A fitted model's guesses for real and hypothetical materials (not first-principles results)

ML-r2SCAN gives Rh3IrZn in C2/m an average speed of sound of 3.33 km s⁻¹.
ML-r2SCAN gives HfMnNiAl5 in I4mm an average speed of sound of 3.82 km s⁻¹.
ML-r2SCAN predicts that dinickel germanide in P-62m has an average speed of sound of 2.84 km s⁻¹.
ML-r2SCAN gives Sc3RhIn3Ge2 in P-62m an average speed of sound of 3.19 km s⁻¹.
ML-r2SCAN predicts that Sc2PN3 in Pnma has an average speed of sound of 6.03 km s⁻¹.
ML-r2SCAN predicts that TlV3O8 in P21/m has an average speed of sound of 2.13 km s⁻¹.
ML-r2SCAN gives Ti14Al3CuSi6Mo in P-3 an average speed of sound of 4.72 km s⁻¹.
ML-r2SCAN predicts that Y19Cu3Bi2Sb6 in Imma has an average speed of sound of 2.70 km s⁻¹.
ML-r2SCAN predicts that SbAgTiO6 in P312 has an average speed of sound of 3.67 km s⁻¹.
ML-r2SCAN+rVV10 gives La2GeTe4 in C2/m an average speed of sound of 1.90 km s⁻¹.
ML-r2SCAN+rVV10 gives KBeAlAsP in Imm2 an average speed of sound of 3.58 km s⁻¹.
ML-r2SCAN+rVV10 gives NbMoTeSe2S in P3m1 an average speed of sound of 2.40 km s⁻¹.